Calculated results with some random noise added

wurtzite zinc oxide, H–N defect pair (H$_\text{i}$–N$_\text{O}$) by approximate hybrid DFT (HSE06) -> E$_b$ (N$_\text{O}$[-1] + H$_\text{i}$[+1] -> (N$_\text{O}$-H$_\text{i}$)[0], energy released on pairing) 1.93 eV
hafnium oxide (space group Pca2$_1$), N–C defect pair (NO–CO) by approximate hybrid DFT (HSE06) -> charge-state transition level (+3/+1) referenced to the VBM 3.03 eV
4H-silicon carbide (space group P6$_3$mc), vacancy–Sc defect pair (VSi–ScSi) by approximate hybrid DFT (HSE06) (remark: Sc_Si–v_Si(-2) can rearrange into a lower defect; Sc_Si–v_Si can rearrange into a lower defect; v_Si can rearrange into a lower defect) -> E$_b$ (Sc$_\text{Si}$[-1] + Vac$_\text{Si}$[-1] -> (Sc$_\text{Si}$-Vac$_\text{Si}$)[-2], energy released on pairing) -0.41 eV
wurtzite aluminum nitride (space group P6$_3$mc), Si–Li defect pair (SiAl–LiAl) by approximate hybrid DFT (HSE06) -> E$_b$ (Li$_\text{Al}$[-1] + Si$_\text{Al}$[+1] -> (Li$_\text{Al}$-Si$_\text{Al}$)[0], energy released on pairing) 0.84 eV
α-alumina, Y–La defect pair (YAl–LaAl) by approximate hybrid DFT (HSE06) (remark: some electrons of La_Al–Y_Al(-2) may be the host's own) -> charge-state transition level (-1/-2) referenced to the VBM 7.84 eV
monoclinic zirconia, Ti–N defect pair (TiZr–NO) by approximate hybrid DFT (HSE06) -> E$_b$ (N$_\text{O}$[-1] + Ti$_\text{Zr}$[-1] -> (N$_\text{O}$-Ti$_\text{Zr}$)[-2], energy released on pairing) -0.47 eV
Cu2O (space group Pn-3m), Al migration by the interstitial mechanism, cuprite, charge +1 by approximate DFT (r2SCAN) (remark: The r2SCAN search in the smaller supercell gave a path whose top lies 0.6 eV above this path's highest saddle in that same cell; r2SCAN's barrier changed by +0.35 eV from the smaller supercell to the larger, so it may not be converged in the cell's size; In r2SCAN a form with the displaced host atom further from the guest, or the host further rearranged, lies up to 0.2 eV below the lowest compact form) -> ΔE$_m$ for 3D migration 0.67 eV
silicon-I, H–Al defect pair (H$_\text{i}$–Al$_\text{Si}$) by approximate hybrid DFT (HSE06) -> E$_b$ (Fermi level at the conduction band minimum, energy released on pairing) 0.43 eV
monoclinic gallium oxide, Li–Fe defect pair (Li$_\text{i}$–Fe$_\text{Ga}$) by approximate hybrid DFT (HSE06) -> charge-state transition level (+2/+1) referenced to the VBM -0.18 eV
bixbyite indium oxide, H–F defect pair (H$_\text{i}$–F$_\text{i}$) by approximate hybrid DFT (HSE06) (remark: F_i can rearrange into a lower defect) -> E$_b$ (neutral defects, energy released on pairing) 2.72 eV